monoclinic ordered Cs0.5Na1.5SnH6O6 (P2_1/c, monoclinic) by ML-r2SCAN shifted to the HSE06 gap -> Abbe value 57.4
orthorhombic cobalt hafnium niobium oxide (CoHf2NbO8) (Cmmm, orthorhombic) by ML-r2SCAN+U shifted to the HSE06 gap -> Abbe value 19.9